Properties predicted by machine learning

With ML-r²SCAN+rVV10, we obtain for the (111) face of Rb₂GdLuO₄ [P2/m] an ionization potential (IP) of 3.52 eV.

Calculations on the (111̄) face of CsBiS₂ [P2₁/c] with ML-r²SCAN yield an ionization potential (IP) of 4.43 eV.

Calculations on the (0001) face of SrCaPt₂O₆ [P6₃/mcm] with ML-r²SCAN yield an ionization potential (IP) of 2.53 eV.

With ML-r²SCAN, we obtain for the (110) surface of Ra4LuYGa2O10 [P-1] an ionization potential (IP) of 4.03 eV.

Calculations on the (101̄) face of As₁₆S₁₇ [P2] with ML-r²SCAN+rVV10 yield an ionization potential (IP) of 5.86 eV.

Calculations on the (100) face of LiYIn₂Cl₆ [P2₁/c] with ML-r²SCAN+rVV10 yield an ionization potential (IP) of 6.37 eV.

Calculations on the (100) face of Lu₄Zr₃O₁₂ [P1̄] with ML-r²SCAN+rVV10 yield an ionization potential (IP) of 5.82 eV.

With ML-r²SCAN, we obtain for the (101̄2) face of KAlO₂ [P6₃/mmc] an ionization potential (IP) of 3.33 eV.

Calculations on the (102̄) face of ordered RbBr₀.₅Cl₂.₅ [P2₁/m] with ML-r²SCAN+rVV10 yield an ionization potential (IP) of 6.46 eV.

Calculations on the (110) face of Ca₄SnS₅ [I4/mmm] with ML-r²SCAN yield an ionization potential (IP) of 3.97 eV.

Calculations on the (010) face of ZnGeTe [Pca2₁] with ML-r²SCAN yield an ionization potential (IP) of 4.77 eV.

With ML-r²SCAN, we obtain for the (120) face of K₂Mg₃SiSb₄ [Ibam] an ionization potential (IP) of 3.70 eV.